a-SiO2-ZnO-WO3-GeO2 (molar ratio 47:27:14:12) by ML-r²SCAN (remark: a learned potential made the glass) -> static dielectric constant 6.48
amorphous Cu56Ta29Si15 oxide by ML-r²SCAN (remark: a learned potential made the glass) -> static dielectric constant 13.1
amorphous Si58Ba21Y21 oxynitride with 14% N by ML-r²SCAN (remark: a learned potential made the glass) -> static dielectric constant 10.3
a-Si38Te25Se20Mg17 by ML-r²SCAN (remark: a learned potential made the glass) -> static dielectric constant 10.8
a-SnO2-In2O3-SiO2-ZnO (molar ratio 63:8.7:16.3:12) by ML-r²SCAN (remark: a learned potential made the glass) -> static dielectric constant 13.2
amorphous Ge45Sn8S47 by ML-r²SCAN (remark: a learned potential made the glass) -> static dielectric constant 22.8
amorphous Al69Mo26Si5 oxide by ML-r²SCAN (remark: a learned potential made the glass) -> static dielectric constant 9.8
a-P2O5-SiO2-HfO2-ZrO2 (molar ratio 25:27.5:25:22.5) by ML-r²SCAN (remark: a learned potential made the glass) -> static dielectric constant 7.8
a-Zr0.47Hf0.38Al0.15O1.55N0.25 by ML-r²SCAN (remark: a learned potential made the glass) -> static dielectric constant 21.6
a-In2O3-WO3-SnO2 (molar ratio 36.1:42.2:21.8) by ML-r²SCAN (remark: a learned potential made the glass) -> static dielectric constant 14.9
amorphous Al50Si50 oxide by ML-r²SCAN (remark: a learned potential made the glass) -> static dielectric constant 5.66
amorphous B57Bi24Si19 oxide by ML-r²SCAN (remark: a learned potential made the glass) -> static dielectric constant 8.0
amorphous Sb22As50W28 by ML-r²SCAN (remark: a learned potential made the glass) -> static dielectric constant 21.3
amorphous Hf78Si22 oxynitride with 19% N by ML-r²SCAN (remark: a learned potential made the glass) -> static dielectric constant 16.9
a-Zn0.7Si0.3O0.62N0.45 by ML-r²SCAN (remark: a learned potential made the glass) -> static dielectric constant 11.2
amorphous Ta57Ga43 oxide by ML-r²SCAN (remark: a learned potential made the glass) -> static dielectric constant 13.9
amorphous Si58Ca24B18 oxynitride with 29% N by ML-r²SCAN (remark: a learned potential made the glass) -> static dielectric constant 7.43
a-ZnO-Ga2O3-In2O3-SnO2 (molar ratio 57.5:18.3:12.4:11.8) by ML-r²SCAN (remark: a learned potential made the glass) -> static dielectric constant 13.6
a-Lu2O3-GeO2 (molar ratio 34.2:65.8) by ML-r²SCAN (remark: a learned potential made the glass) -> static dielectric constant 11.9
a-La2O3-SnO2-Al2O3 (molar ratio 59.5:27.6:12.9) by ML-r²SCAN (remark: a learned potential made the glass) -> static dielectric constant 21.7
amorphous Si74Ca26 oxide by ML-r²SCAN (remark: a learned potential made the glass) -> static dielectric constant 6.16
amorphous Si76N21B3 at 2.387 g/cm³ by ML-r²SCAN (remark: a learned potential made the glass) -> static dielectric constant 15.8
a-Se51Te30Ta19 by ML-r²SCAN (remark: a learned potential made the glass) -> static dielectric constant 19.8
a-SiO2-HfO2-Al2O3 (molar ratio 55.4:31.6:13) by ML-r²SCAN (remark: a learned potential made the glass) -> static dielectric constant 7.6